Machine-learning estimates, not calculations

surrogate HSE gives a carbon–nitrogen defect pair (C_i–N_O) in cubic Sc2O3 a binding energy (positive if they attract) (N_O(+1) + C_i(+4) → N_O–C_i(+5)) of 0.01 eV.

surrogate HSE predicts that a titanium–tantalum defect pair (Ti_Zn–Ta_Zn) in wurtzite ZnO has a binding energy (positive if they attract) (Ta_Zn(+1) + Ti_Zn(+2) → Ta_Zn–Ti_Zn(+3)) of -0.8 eV.

surrogate r²SCAN predicts that Zr migration by the interstitial mechanism in GaP in F-43m (zinc-blende, charge +2) has a migration barrier of 1.78 eV.

ML-HSE gives a tellurium–arsenic defect pair (Te_O–As_Ge) in alpha-quartz GeO2 (remark: shallow levels aren't counted) a transition level below conduction band (+2/+1) of 4.47 eV.

ML-HSE gives a vacancy–arsenic defect pair (V_Mo–As_S) in molybdenite (MoS2) in No. 194 a binding energy (positive if they attract) (As_S(-1) + v_Mo(-1) → As_S–v_Mo(-2)) of 0.9 eV.

ML-predicted HSE predicts that Ti_i migration in rhombohedral YOF (q = +4) has a migration barrier of 2.21 eV.

estimated HSE predicts that Si_i migration in zinc blende ZnTe (q = +2) has a migration barrier of 0.78 eV.

ML-HSE gives a selenium–iodine defect pair (Se_O–I_O) in β-Ga2O3 a binding energy (positive if they attract) (I_O(+1) + Se_O(+2) → I_O–Se_O(+3)) of -0.09 eV.

ML-estimated HSE gives a hydrogen–barium defect pair (H_i–Ba_Si) in sinoite (Si2N2O) a binding energy (positive if they attract) (between neutral defects) of 4.8 eV.

ML-HSE predicts that a cobalt–antimony defect pair (Co_i–Sb_Si) in c-Si (remark: shallow levels aren't counted) has a transition level above valence band (+2/+1) of 0.74 eV.

surrogate HSE gives a beryllium–vacancy defect pair (Be_i–V_Sn) in rutile SnO2 in No. 136 (remark: shallow levels aren't counted) a transition level above valence band (+2/+1) of 0.61 eV.

surrogate HSE predicts that As_i migration in hexagonal La2O3 (q = +5) has a migration barrier of 1.84 eV.

ML-estimated HSE gives an oxygen–hafnium defect pair (O_i–Hf_i) in orthorhombic HfO2 in No. 29 (remark: shallow levels aren't counted) a transition level above valence band (-4/-5) of 6.07 eV.

estimated HSE gives a carbon–vacancy defect pair (C_i–V_P) in zinc blende InP in No. 216 a binding energy (positive if they attract) (v_P(+1) + C_i(0) → v_P–C_i(+1)) of 1.97 eV.

estimated r²SCAN gives O_i migration in diamond-cubic C (q = 0) a migration barrier of 3.34 eV.

ML-estimated HSE gives a beryllium–chlorine defect pair (Be_i–Cl_O) in baddeleyite (ZrO2) (remark: shallow levels aren't counted) a transition level above valence band (+3/+1) of 4.06 eV.

ML-estimated HSE gives the manganese–vacancy pair (V_Ge–Mn_Ge) in diamond-cubic Ge in No. 227 (remark: shallow levels aren't counted) a transition level above valence band (-2/-3) of 0.66 eV.

ML-estimated HSE predicts that a rhenium–rhenium defect pair (Re_Ga–Re_Ga) in wurtzite GaN in No. 186 has a binding energy (positive if they attract) (between neutral defects) of 1.1 eV.

ML-estimated HSE gives a nitrogen–aluminum defect pair (N_i–Al_Ga) in zinc blende GaAs (remark: shallow levels aren't counted) a transition level above valence band (+1/0) of 0.28 eV.

estimated r²SCAN predicts that Al migration by the interstitial mechanism in Si3N4 in P63/m (β-phase, charge -1) has a migration barrier of 0.58 eV.

ML-predicted HSE predicts that an yttrium–sulfur defect pair (Y_Al–S_N) in wurtzite AlN in No. 186 (remark: shallow levels aren't counted) has a transition level above valence band (+1/0) of 5.04 eV.

ML-predicted HSE gives Ag on Zn's site next to O on S's site in zinc-blende ZnS in F-43m (remark: shallow levels aren't counted) a transition level above valence band (0/-1) of 0.72 eV.

ML-predicted HSE predicts that an interstitial vanadium atom neighboring bromine replacing oxygen in alpha-Al2O3 in No. 167 (remark: shallow levels aren't counted) has a transition level above valence band (-1/-2) of 7.78 eV.

estimated HSE gives a titanium–silver defect pair (Ti_Zr–Ag_Zr) in monoclinic ZrHfO4 in No. 7 (an ordered alloy) a binding energy (positive if they attract) (Ag_Zr(+1) + Ti_Zr(+1) → Ag_Zr–Ti_Zr(+2)) of 0.25 eV.

ML-predicted HSE predicts that a titanium–manganese defect pair (Ti_Cu–Mn_Cu) in cuprite (Cu2O) (remark: shallow levels aren't counted) has a transition level above valence band (+2/+1) of 0.88 eV.

estimated HSE gives a hydrogen–beryllium defect pair (H_i–Be_In) in monoclinic ZnGaInO4 in No. 10 (an ordered alloy) a binding energy (positive if they attract) (Be_In(0) + H_i(+1) → Be_In–H_i(+1)) of 0.6 eV.

estimated HSE gives a nitrogen–copper defect pair (N_i–Cu_i) in alpha-quartz SiO2 in No. 154 a binding energy (positive if they attract) (Cu_i(+1) + N_i(0) → Cu_i–N_i(+1)) of 1.2 eV.

ML-predicted HSE gives an iron–calcium defect pair (Fe_i–Ca_Si) in tetragonal ZrSiO4 in No. 141 a binding energy (positive if they attract) (Ca_Si(0) + Fe_i(+2) → Ca_Si–Fe_i(+2)) of 1.97 eV.

estimated HSE predicts that a vacancy–potassium defect pair (V_Se–K_W) in 2H-WSe2 has a binding energy (positive if they attract) (K_W(0) + v_Se(0) → K_W–v_Se(0)) of 1.86 eV.

surrogate r²SCAN predicts that Zr_i migration in fluorite-type CaF2 (q = +4) has a migration barrier of 3.02 eV.

ML-predicted HSE gives a carbon–silicon defect pair (C_i–Si_Y) in cubic Y2O3 in No. 206 (remark: shallow levels aren't counted) a transition level above valence band (-1/-3) of 5.11 eV.

estimated HSE gives a vacancy–arsenic defect pair (V_O–As_O) in antiferrodistortive TiSrO3 a binding energy (positive if they attract) (As_O(+1) + v_O(+2) → As_O–v_O(+3)) of 0.43 eV.